{"compound": "WAlSi", "space_group": "Fdd2", "method": "ML-r2SCAN", "Pugh's ratio B/G": 1.63}
{"compound": "Al₁₂Tc₃BW₄", "space_group": "P4̄2m", "method": "ML-r2SCAN", "Pugh's ratio B/G": 1.67}